Estimates, from a fitted model

ML-estimated volume per atom [Å³]
Y2Ni3O6 (Pnnm): 11.35
Pr4Mg7Ge6: 22.8
NdRhAs: 20.4
Ca2NbFeO6 (P21/c): 11.69
monoclinic Li6Ge2O7 (P21, monoclinic): 10.30
EuH3La4O10Pt: 13.51
CdH6P6SO6: 14.16
V3Mn6H18C4Br2O22 (P-1): 10.56
Mn0.98Fe0.004Ni0.006Sn0.97Sc0.04B2O6: 10.06
Zr26FeH12N14Cl4: 12.93
orthorhombic Ta6Te11 (Pccn, orthorhombic): 26.3
CePd0.5Zn4.5: 18.09
Cu3Co0.32Ni1.68O6: 10.26
LiSnBr6: 29.5
Cs2Cu2SnS4: 26.4
hexagonal Hf5Si3 (P63/mcm, hexagonal): 18.28